Machine-learning estimates, not calculations

polar orthorhombic HfO2, Lu on Hf's site next to interstitial Cu
functional: ML-HSE06
remark: shallow levels aren't counted
+1/0 level, VBM-referenced: 2.49 eV

θ-Al2O3, interstitial H and the In_Al substitutional defect on neighbouring sites
functional: surrogate HSE06
remark: shallow levels aren't counted
ε(+1/-1) above the valence band maximum: 4.21 eV